# Properties predicted by machine learning for materials that may not exist (not simulated directly)

[ML-r²SCAN+rVV10] amorphous Ge4S70Te26 (remark: a learned potential made the glass): density = 3.33 g/cm^3
[ML-r2SCAN] La₂OSeF₂ (#176), for T = 300 K: lattice thermal conductivity κ_pure of isotopically pure material = 2.98 W/(m K)
[ML-HSE06] Mg4Ta3Ni2Bi3O18 (R3): predicted band gap Eg = 4.35 eV
[ML-HSE06] lanthanum vanadate (LaVO₄) (#141), aluminum atom occupying a lanthanum lattice site (Al_La) (remark: further charges may be stable): transition level ε(+/0) measured from the VBM = 0.89 eV
[ML-r2SCAN] Ru₂Ge₃ (#164): shear modulus = 57 GPa
[ML-r2SCAN] amorphous alumina–MoSr interface (remark: a learned potential made the glass): ideal work of separation with unrelaxed surfaces = 2.25 J m⁻²
[ML-r2SCAN] KGaPH (#186): shear modulus = 25.9 GPa
[ML-r2SCAN] Ta₈Co₁₀Ni₃Ir₆Rh₅ (#123): predicted band gap Eg = 0.00 eV
[ML-r2SCAN] Zn2Ga4Al3 (P3m1), neutral Ga vacancy, Ga-rich: energy of formation = 0.00 eV
[ML-r2SCAN] Gd₈Lu₇VO₂₄ (#2): effective mass of electrons = 25.0 m_0
[ML-r²SCAN+rVV10] C₄S₆ (#216): compression modulus = 25.9 GPa
[ML-r²SCAN with hybrid band edges] amorphous Al₀.₈N₀.₂O₁.₇/4H-SiC interface (remark: a learned potential made the glass; this method failed a lab check): conduction band lineup (Al₀.₈N₀.₂O₁.₇ measured from 4H-SiC) = 1.07 eV